Rough figures, taken from calculations and perturbed at random

approximate hybrid DFT (HSE06) gives a lithium substitutional on zinc adjacent to a silicon substitutional on gallium (LiZn–SiGa) in IGZO in P2/m, #10 (alloy in an ordered configuration) a complex binding energy for neutral pair from neutral constituents (> 0 is attractive) of 2.77 eV.
approximate hybrid DFT (HSE06) gives a carbon substitutional on oxygen adjacent to a lanthanum substitutional on hafnium (CO–LaHf) in ordered Hf0.5Zr0.5O2 in Pc, #7 (alloy in an ordered configuration) a complex binding energy for (C_O–La_Hf) (q = -1) from C_O (q = 0) + La_Hf (q = -1) (> 0 is attractive) of 0.1 eV.
approximate hybrid DFT (HSE06) gives a zinc substitutional on gallium adjacent to a lithium interstitial defect (Zn_Ga–Li_i) in monoclinic gallium oxide a complex binding energy for (Zn_Ga–Li_i) (q = +2) from Zn_Ga (q = +1) + Li_i (q = +1) (> 0 is attractive) of -0.37 eV.
approximate hybrid DFT (HSE06) predicts that La on Hf's site next to a vacancy of O in HfSiO4 in I41/amd has a complex binding energy for (La_Hf–V_O) (q = -3) from La_Hf (q = -1) + V_O (q = -2) (> 0 is attractive) of -0.45 eV.
approximate hybrid DFT (HSE06) predicts that a sulfur substitutional on nitrogen adjacent to a silicon substitutional on boron (SN–SiB) in c-boron nitride has a complex binding energy for neutral pair from neutral constituents (> 0 is attractive) of 0.88 eV.
approximate hybrid DFT (HSE06) predicts that B on Si's site next to a vacancy of Si in 4H-SiC in P63mc (remark: B_Si–v_Si can rearrange into a lower defect; v_Si can rearrange into a lower defect) has a complex binding energy for (B_Si–V_Si) (q = -2) from B_Si (q = -1) + V_Si (q = -1) (> 0 is attractive) of -0.25 eV.
approximate hybrid DFT (HSE06) predicts that a niobium substitutional on zirconium adjacent to a zirconium monovacancy (NbZr–VZr) in m-zirconia (remark: the host may rearrange around Nb_Zr–v_Zr(+1); the host may rearrange around v_Zr(0); v_Zr can rearrange into a lower defect) has a complex binding energy for (Nb_Zr–V_Zr) (q = +1) from Nb_Zr (q = +1) + V_Zr (q = 0) (> 0 is attractive) of 0.69 eV.
approximate hybrid DFT (HSE06) gives an oxygen substitutional on arsenic adjacent to an aluminum monovacancy (OAs–VAl) in zinc-blende aluminum arsenide in F-43m, #216 (remark: v_Al(+1) can rearrange into a lower defect; v_Al can rearrange into a lower defect) a complex binding energy for p-type limit, EF = Ev (> 0 is attractive) of 1.43 eV.
approximate hybrid DFT (HSE06) predicts that a nitrogen substitutional on phosphorus adjacent to a zinc substitutional on gallium (NP–ZnGa) in zinc-blende gallium phosphide has a complex binding energy for neutral pair from neutral constituents (> 0 is attractive) of 0.01 eV.
approximate hybrid DFT (HSE06) predicts that a boron substitutional on gallium adjacent to a carbon substitutional on arsenic (BGa–CAs) in zinc-blende gallium arsenide in F-43m, #216 has a complex binding energy for EF = Ev + Eg/2 (> 0 is attractive) of -0.38 eV.
approximate hybrid DFT (HSE06) gives Ca on Hf's site next to Sc on Hf's site in monoclinic HfO2 in P21/c (remark: the host may rearrange around Ca_Hf–Sc_Hf(-1); the host may rearrange around Ca_Hf(0)) a complex binding energy for (Ca_Hf–Sc_Hf) (q = -1) from Ca_Hf (q = 0) + Sc_Hf (q = -1) (> 0 is attractive) of 0.17 eV.
approximate hybrid DFT (HSE06) predicts that a boron substitutional on silicon adjacent to a nitrogen substitutional on oxygen (BSi–NO) in α-quartz silica (remark: B_Si–N_O(+3) may not be converged; the host may rearrange around B_Si–N_O(+3)) has a complex binding energy for (B_Si–N_O) (q = +3) from B_Si (q = +1) + N_O (q = +1) + h⁺ (> 0 is attractive) of 3.08 eV.